| Crystal | Space group | Method | ω_p [eV] |
|---|---|---|---|
| AuPt2Ir6Sn9Mg4Sr2 | C2, #5 | ML-DFT-r2SCAN | 3.12 |